| compound | functional | remark | per-atom formation energy [eV per atom] |
|---|---|---|---|
| non-crystalline Si₄₆B₄₉H₅ (2.449 g/cc) | ML-r²SCAN+rVV10 | a learned potential made the glass | 0.29 |